Surrogate-model predictions

[ML-r2SCAN+rVV10] tetragonal FePt (101)/tetragonal Pd4Se (110) junction: W_sep = 3.05 J m-2
[ML-r2SCAN+rVV10] antifluorite Na2Te (110)/tetragonal Ag4SiO4 (111) junction: W_sep = 1.08 J m-2
[ML-r2SCAN+rVV10] tetragonal AgAuF4 (112)/orthorhombic YF3 (101) junction: W_sep = 0.56 J m-2
[ML-r2SCAN+rVV10] tetragonal NbTe4 (110)/A15 Cr3Si (100) junction: W_sep = 2.23 J m-2
[ML-r2SCAN+rVV10] TiAl3-type NbGa3 (001)/cubic LaSe (100) junction: W_sep = 1.58 J m-2
[ML-r2SCAN+rVV10] Zn (0001) deposited on TiO2 (001) (anatase structure) (remark: this method failed a lab check: a work of adhesion's change between two substrates): W_sep = 0.59 J m-2
[ML-r2SCAN+rVV10] L12 ThRh3 (110)/hexagonal Re (0001) junction: W_sep = 4.65 J m-2
[ML-r2SCAN+rVV10] α-Tl (0001)/Cu3Au-type NbIr3 (111) junction: W_sep = 2.32 J m-2
[ML-r2SCAN+rVV10] MAX-phase Zr2InN (0001)/cubic GaSb (110) junction (remark: this method failed a lab check: work of separation): W_sep = 2.64 J m-2
[ML-r2SCAN+rVV10] pyrochlore La2Sn2O7 (100)/tetragonal WO3 (001) junction: W_sep = 1.15 J m-2
[ML-r2SCAN+rVV10] orthorhombic Zr3AlN (010)/cubic LaPb3 (111) junction: W_sep = 2.53 J m-2
[ML-r2SCAN+rVV10] rhombohedral Ba3As2O8 (01-12)/rhombohedral KErS2 (10-14) junction: W_sep = 0.63 J m-2
[ML-r2SCAN+rVV10] cubic CdTe (110)/cubic AlP (110) junction: W_sep = 0.61 J m-2
[ML-r2SCAN+rVV10] bcc Cr (100)/normal spinel MgIn2S4 (100) junction (remark: this method failed a lab check: work of separation): W_sep = 1.96 J m-2
[ML-r2SCAN+rVV10] P-3m1 PtSe2(0001) on P63mc GaN(0001)B (remark: this method failed a lab check: work of separation): W_sep = 0.68 J m-2
[ML-r2SCAN+rVV10] NiAs-type RhTe (10-10)/hexagonal NiSb (0001) junction: W_sep = 1.76 J m-2
[ML-r2SCAN+rVV10] Pd (111) deposited on PbF2 (111) (fluorite structure) (remark: this method failed a lab check: a work of adhesion's change between two substrates): W_sep = 0.9 J m-2
[ML-r2SCAN+rVV10] tetragonal InBi (001)/tetragonal Nb5Si3 (110) junction: W_sep = 2.25 J m-2
[ML-r2SCAN+rVV10] tetragonal NbAs (001)/rhombohedral Pt3Te4 (0001) junction: W_sep = 2.41 J m-2
[ML-r2SCAN+rVV10] orthorhombic CuTe (001)/Td-TaIrTe4 (001) junction: W_sep = 0.3 J m-2
[ML-r2SCAN+rVV10] trigonal La2O2S (0001)/orthorhombic PbO (100) junction: W_sep = 0.4 J m-2
[ML-r2SCAN+rVV10] hexagonal Zr (10-11)/orthorhombic YGe (010) junction: W_sep = 2.93 J m-2
[ML-r2SCAN+rVV10] cubic Fe4N (111)/hexagonal TaB2 (0001) junction: W_sep = 5.13 J m-2
[ML-r2SCAN+rVV10] Fm-3m Al(110) on Fm-3m LaBi(100): W_sep = 1.04 J m-2
[ML-r2SCAN+rVV10] rhombohedral LiCoO2 (0001)/rhombohedral AlF3 (10-14) junction: W_sep = 0.93 J m-2
[ML-r2SCAN+rVV10] Pm-3m Sc3InN(100) on P63mc BeO(10-10) (remark: this method failed a lab check: work of separation): W_sep = 1.49 J m-2
[ML-r2SCAN+rVV10] orthorhombic NiSi (011)/orthorhombic Sr2Ge (100) junction (remark: this method failed a lab check: work of separation): W_sep = 1.8 J m-2
[ML-r2SCAN+rVV10] rhombohedral CaUO4 (01-12)/tetragonal SrTiN2 (001) junction: W_sep = 0.99 J m-2
[ML-r2SCAN+rVV10] P4/mmm MnPt(001) on C2/m TiO(20-1): W_sep = 2.88 J m-2
[ML-r2SCAN+rVV10] Nowotny–Juza LiZnP (110)/cubic GeTe (110) junction: W_sep = 0.79 J m-2
[ML-r2SCAN+rVV10] cubic Ni3Ge (111)/cubic PdCu3 (111) junction: W_sep = 3.93 J m-2
[ML-r2SCAN+rVV10] Mg (0001) deposited on Nb-ended NbB2 (0001) (aluminium diboride structure) (remark: this method has passed no lab check, and failed one on pairs that react): W_sep = 3 J m-2